C₁₆H₁₃VO (P-1) by ML-DFT-HSE06 -> estimated band gap 3.02 eV
Tl3Hg2Cl9O29 (P21/c) by ML-DFT-HSE06 -> estimated band gap 3.99 eV
Cs₂LuS₈Si₂Y (P2₁) by ML-DFT-HSE06 -> estimated band gap 3.87 eV
O₆Pt₂Si (I-42d) by ML-DFT-HSE06 -> estimated band gap 3.02 eV